{"compound": "LaNi3Ge2", "space_group": "P6_3/mmc", "method": "ML-r2SCAN", "B_0 [GPa]": 124}
{"compound": "amorphous Ge42Te28Se30", "method": "an ML model of a learned potential", "volumetric mass density [g/cm^3]": 4.90}